Output of a DFT surrogate for materials that may not exist (not calculations):

[ML-r²SCAN] MoNbNaO6(100) surface in P-42_1m, No. 113, from the bulk band edges: valence band maximum below the vacuum level = 7.48 eV
[ML-GW (G0W0@HSE06)] Nb2CaKO6F in C2/m, No. 12: estimated bandgap energy = 5.47 eV
[ML-HSE06+SOC] interface of AlAsP (P fraction 0.0625) with SiGe (Ge fraction 0.375) on a (001) Si substrate (remark: this method failed a lab check): VBM of the first layer relative to the second layer = -0.55 eV
[ML-r²SCAN] amorphous Al2O3-Y2O3 (molar ratio 93:7) (remark: a learned potential made the glass): ΔEf = -3.16 eV atom⁻¹